Throughout this document, values are a machine-learned model's estimates of what the named functional would produce, not calculations or measurements. Some random noise has been added.

The short answer is that the ML-predicted HSE06 defect-pair binding energy (all species neutral, positive for attraction) for C with the Zr_i defect sitting right next to Zn at an interstitial site is about 4.89 eV.
Entry for zinc-blende ZnTe containing an extra Ni atom between lattice sites and the Si_Te substitutional defect as nearest neighbours: ML-predicted HSE06 pairing energy (isolated neutral defects minus neutral pair, positive if bound) = about 2.5 eV.
The short answer is that the ML-predicted HSE06 pair binding energy (energy of the isolated neutral defects minus that of the neutral pair) for one Ag atom in an interstitial position and Ga at a site normally held by Sn in adjacent positions in the rutile SnO2 lattice is about 3.40 eV.
The binding energy (neutral pair relative to its separate neutral parts, positive if bound) that ML-predicted HSE06 assigns to an extra Hf atom on the monolayer immediately neighbouring a single W adatom in monolayer MoS2 is about 2.4 eV.
For a system consisting of a complex of the P-on-O substitution and the Zn_i defect at nearest-neighbour separation in cuprite Cu2O, the ML-predicted HSE06 binding energy (drop in energy from two distant neutral defects to one neutral pair) is 1.9 eV.
The ML-predicted HSE06 value of the pair dissociation energy (energy needed to split the neutral pair into isolated neutral defects) for S substituting for O with one N atom in an interstitial position as its nearest neighbour in β-Ga2O3 is 0.8 eV.
Next is cuprite Cu2O with the O vacancy sitting right next to a single Fe interstitial, where ML-predicted HSE06 puts the pair dissociation energy (energy needed to split the neutral pair into isolated neutral defects) at 1.13 eV.
In the case of Cd at a site normally held by B with one vanadium atom in an interstitial position as its nearest neighbour in BN (F-43m), the neutral complex binding energy from ML-predicted HSE06 is 5.2 eV.
Within ML-predicted HSE06, the complex binding energy (sum of the two neutral formation energies minus that of the neutral pair) for the nearest-neighbour configuration of a single Sb atom replacing Se and the P-on-Se substitution in WSe2 (P63/mmc) comes to 0.9 eV.
The ML-predicted HSE06 neutral complex binding energy for W at a site normally held by Al adjacent to the V_O defect in rhombohedral LaAlO3 is 0.34 eV.
Our ML-predicted HSE06 estimate of the binding energy (energy released when two neutral defects form a neutral pair) for a pair of adjacent defects in C comprising an extra Mo atom between lattice sites and Be occupying one C site is about 7.7 eV.
In the case of an extra Cl atom on the monolayer immediately neighbouring an added Hf atom on top of the layer in monolayer MoSe2 (remark: all defects neutral), the pairwise binding energy from ML-predicted HSE06 is about 2.8 eV.
Using ML-predicted HSE06, we find that the neutral binding energy (referenced to the two isolated neutral defects, positive if pairing is favoured) for an extra Na atom between lattice sites adjacent to Ru on the B sublattice in BAs is about 0.60 eV.
In the ML-predicted HSE06 description of S on the Te sublattice next to an interstitial Mn atom in CdTe (F-43m), the pair binding strength (energy by which the neutral pair lies below its separate neutral constituents) is 0.3 eV.
